Task: estimate the ML-r2SCAN+U result for SrFe<sub>2</sub>(TeO<sub>3</sub>)<sub>4</sub> in P2/m, no. 10.
Answer: highest spin moment in any atom-centred sphere 4.02 Bohr magnetons

Task: estimate the ML-r²SCAN result for Ca<sub>2</sub>CuGe<sub>2</sub>O<sub>7</sub> in P-42<sub>1</sub>m, no. 113.
Answer: highest spin moment in any atom-centred sphere 0.68 Bohr magnetons

Task: estimate the ML-r2SCAN+U result for MnTiLi(PO<sub>4</sub>)<sub>3</sub> in R3c, no. 161.
Answer: highest spin moment in any atom-centred sphere 3.68 Bohr magnetons

Task: estimate the ML-r2SCAN+U result for BaNiAs<sub>4</sub>S<sub>12</sub> in C2/c, no. 15.
Answer: highest spin moment in any atom-centred sphere 1.45 Bohr magnetons